Calculated results with some random noise added

| Crystal | Case | Method | Migration barrier (in all three dimensions) [eV] |
|---|---|---|---|
| GaP | P-vacancy-assisted migration of P-site S, 2- charge state | approximate r²SCAN | 3.22 |